Machine-learning estimates:

When the HgxZn1−xSe (x = 0.5)/AlP heterojunction (substrate: GaAs(001)) is calculated with ML-HSE06 + SOC (remark: this method failed a lab check), the electron barrier from Hg0.5Zn0.5Se into AlP is 0.70 eV.
When the ZnxCd1−xS (x = 0.4375)/InxGa1−xAs (x = 0.5625) heterojunction (substrate: InP(001)) is calculated with ML-HSE06 + SOC (remark: this method failed a lab check), the electron barrier from Zn0.4375Cd0.5625S into In0.5625Ga0.4375As is -0.35 eV.
When the InxGa1−xAs (x = 0.4375)/Ge heterojunction (substrate: AlAs0.9375Sb0.0625(001)) is calculated with ML-HSE06 + SOC (remark: this method failed a lab check), the electron barrier from In0.4375Ga0.5625As into Ge is 0.27 eV.
We ran ML-HSE06 + SOC on the In0.3125Ga0.6875P0.1875Sb0.8125/AlSb heterojunction (substrate: GaAs0.1875Sb0.8125(001)) (remark: this method failed a lab check) and found that its electron barrier from In0.3125Ga0.6875P0.1875Sb0.8125 into AlSb is 0.49 eV.
We ran ML-HSE06 + SOC on the Al0.75Ga0.25As0.875P0.125/Al0.0625Ga0.9375As0.875Sb0.125 heterojunction (substrate: GaAs0.3125P0.6875(001)) (remark: this method failed a lab check) and found that its electron barrier from Al0.75Ga0.25As0.875P0.125 into Al0.0625Ga0.9375As0.875Sb0.125 is 0.17 eV.
We ran ML-HSE06 + SOC on the AlAs1−xPx (x = 0.5625)/Hg0.3125Zn0.6875S0.125Se0.875 heterojunction (substrate: GaAs(001)) (remark: this method failed a lab check) and found that its electron barrier from AlAs0.4375P0.5625 into Hg0.3125Zn0.6875S0.125Se0.875 is -0.53 eV.
When GaAs0.25Sb0.75/In0.75Al0.25As0.75Sb0.25 on CdTe(001) is calculated with ML-HSE06 + SOC (remark: this method failed a lab check), the electron barrier from GaAs0.25Sb0.75 into In0.75Al0.25As0.75Sb0.25 is -0.10 eV.
We ran ML-HSE06 + SOC on the Si1−xGex (x = 0.09375)/Si0.71875Ge0.15625Sn0.125 heterojunction (substrate: Si(001)) (remark: this method failed a lab check) and found that its electron barrier from Si0.90625Ge0.09375 into Si0.71875Ge0.15625Sn0.125 is -0.01 eV.